Estimates, from a fitted model

Columns: ML-estimated temperature of fusion [kelvins]; ML-estimated shear modulus [GPa]; ML-estimated characteristic Debye temperature [K]; ML-estimated linear thermal expansion coefficient [10⁻⁶/K]; ML-estimated enthalpy of formation [eV/atom]
Cl18 Er1 Rb3 Zr3 is 840, 7.9, 170, 28, -2.23
Rb3 Ti5 is 950, 8, 165, 25, 0.14
In4 O9 Tb2 is 2200, 66, 419, 9, -2.59
Eu5Ge4 is 1400, 27, 209, 17, -0.81
I2O7 is 460, 24, 275, 29, -0.14
calcium monophosphide (CaP) (Pm-3m, #221) is 1700, 33, 408, 15, -1.21
lead(IV) bromide (PbBr4) is 390, 4.9, 102, 32, -0.56
Ge1 O12 Rb2 Te3 is 1200, 42, 356, 12, -1.48